At the ML-DFT-r2SCAN level, largely disordered La on amorphous Al2O3 with 4.5 O/nm² between them (remark: a learned potential made the glass; this method failed a lab check) shows an eWF of 3.2 eV.

At the ML-DFT-r2SCAN level, Sc3Be on amorphous HfO2 (remark: a learned potential made the glass; this method failed a lab check) shows an eWF of 3.4 eV.

At the ML-DFT-r2SCAN level, a film of Ta3Ir on HfO2, with 7 interfacial O atoms per nm² (remark: a learned potential made the glass; this method failed a lab check) shows an eWF of 4.1 eV.

At the ML-DFT-r2SCAN level, a film of MnPb on ZrO2 (remark: a learned potential made the glass; this method failed a lab check) shows an eWF of 4.2 eV.

At the ML-DFT-r2SCAN level, a film of IrW on SiO2 (remark: a learned potential made the glass; this method failed a lab check) shows an eWF of 4.5 eV.

According to ML-DFT-r2SCAN, a film of crystalline Ru on SiO2 (remark: a learned potential made the glass; this method failed a lab check) has an eWF of 4.6 eV.

According to ML-DFT-r2SCAN, CrPt on amorphous HfO2 (remark: a learned potential made the glass; this method failed a lab check) has an eWF of 4.4 eV.

At the ML-DFT-r2SCAN level, a film of largely disordered AlZr on ZrO2 (remark: a learned potential made the glass; this method failed a lab check) shows an eWF of 3.7 eV.

At the ML-DFT-r2SCAN level, a film of Au3Pt on SiO2 (remark: a learned potential made the glass; this method failed a lab check) shows an eWF of 5.0 eV.

According to ML-DFT-r2SCAN, crystalline Mo3WN4 on amorphous ZrO2 (remark: a learned potential made the glass; this method failed a lab check) has an eWF of 4.0 eV.

At the ML-DFT-r2SCAN level, a film of crystalline TiWC2 on HfSiO4 (remark: a learned potential made the glass; this method failed a lab check) shows an eWF of 4.4 eV.

According to ML-DFT-r2SCAN, a film of BiTa on HfSiO4 (remark: a learned potential made the glass; this method failed a lab check) has an eWF of 4.4 eV.

At the ML-DFT-r2SCAN level, a film of largely disordered Lu3Nb on HfO2 (remark: a learned potential made the glass; this method failed a lab check) shows an eWF of 3.4 eV.

According to ML-DFT-r2SCAN, a film of crystalline W3Ti on ZrO2 (remark: a learned potential made the glass; this method failed a lab check) has an eWF of 3.8 eV.

At the ML-DFT-r2SCAN level, CrTi on amorphous ZrO2 (remark: a learned potential made the glass; this method failed a lab check) shows an eWF of 3.8 eV.

According to ML-DFT-r2SCAN, a film of crystalline Nb3Hf on ZrO2, with 4.5 interfacial O atoms per nm² (remark: a learned potential made the glass; this method failed a lab check) has an eWF of 3.7 eV.

According to ML-DFT-r2SCAN, a film of Mo3Ca on Al2O3, with 2 interfacial O atoms per nm² (remark: a learned potential made the glass; this method failed a lab check) has an eWF of 3.3 eV.

At the ML-DFT-r2SCAN level, Ta3Lu on amorphous ZrO2 (remark: a learned potential made the glass; this method failed a lab check) shows an eWF of 3.7 eV.

According to ML-DFT-r2SCAN, a film of crystalline CuIr on SiO2 (remark: a learned potential made the glass; this method failed a lab check) has an eWF of 4.9 eV.

At the ML-DFT-r2SCAN level, a film of Lu3Ni on Al2O3, with 7 interfacial O atoms per nm² (remark: a learned potential made the glass; this method failed a lab check) shows an eWF of 3.2 eV.

According to ML-DFT-r2SCAN, a film of HfSi on ZrO2, with 4.5 interfacial O atoms per nm² (remark: a learned potential made the glass; this method failed a lab check) has an eWF of 3.8 eV.

According to ML-DFT-r2SCAN, a film of Pd3Zr on Al2O3 (remark: a learned potential made the glass; this method failed a lab check) has an eWF of 4.4 eV.

At the ML-DFT-r2SCAN level, a film of Hf3In on SiO2 (remark: a learned potential made the glass; this method failed a lab check) shows an eWF of 3.9 eV.

According to ML-DFT-r2SCAN, a film of crystalline Hf3InN4 on ZrO2 (remark: a learned potential made the glass; this method failed a lab check) has an eWF of 3.9 eV.